A fitted model's guesses for real and hypothetical materials (not calculations).

Formula & Symmetry & Functional & Result \\
\hline
La$_{11}$Ge$_{2}$Bi$_{3}$Te$_{2}$As$_{3}$ & P$\bar{1}$ & ML-r2SCAN+rVV10 & elastic constant C$_{66}$ 29.2 GPa \\
Bi$_{2}$Mg$_{3}$ & P$\bar{3}$m1 & ML-r2SCAN+rVV10 shifted to the HSE06 gap & RI at 589 nm (polarization ⊥ c) 4.78 \\
Ni$_{2}$Ac$_{2}$Cl & P2/c & ML-r2SCAN+rVV10 & Fermi-level DOS including spin-orbit effects 0.575 per eV per atom \\
BeCd$_{3}$Se$_{4}$ & P$\bar{4}$3m & ML-r2SCAN+rVV10 & m$_{dh}$* 2.40 m0 \\
Y$_{2}$FGe$_{2}$ & P4/mbm & ML-DFT (r2SCAN) & DOS at the Fermi level 0.319 per eV per atom \\
K4OICl & I4mm & ML-r2SCAN+rVV10 shifted to the HSE06 gap & α$_{direct}$ at λ = 589 nm 0.0 per μm \\
PaInBa$_{2}$S$_{5}$ & P2$_{1}$/c & ML-r2SCAN+rVV10 shifted to the HSE06 gap & static index of refraction (electronic only) 2.56 \\
Cu6Zn5Ga & Cmmm & ML-DFT (r2SCAN) & negative of the ratio of the real to the imaginary part of the permittivity at 633 nm 2.91 \\
Ca9Mg3Al8As8S8 & Cmce & ML-DFT (r2SCAN) & tensile modulus 95 GPa \\
Im-3m Mo(110) on R3m GeTe(11-20) & - & ML-r2SCAN+rVV10 & shortest interatomic distance across the interface 2.52 Å \\
Ni2CuW2 & R3m & ML-DFT (r2SCAN) & CIELAB lightness L* 80.1 \\
BiCa$_{6}$SrSe$_{3}$ClO$_{5}$ & P2$_{1}$/c & ML-r2SCAN shifted to the HSE06 gap & photovoltaic efficiency limit of a 0.5 μm film from direct optical transitions 3.5 % \\